Estimated by a model fitted to DFT

- Fm-3m HfO2(110) grown on Cmm2 V2MoO8(010): ML-predicted r2SCAN+rVV10 work of separation 1.8 J/m²